ML estimates for known or invented materials (not calculations):

Q: What does ML-HSE06 give for amorphous (Ta2O5)0.31(Al2O3)0.278(SiO2)0.413 (remark: a learned potential made the glass)?
A: The predicted energy gap including band tails is 4.89 eV.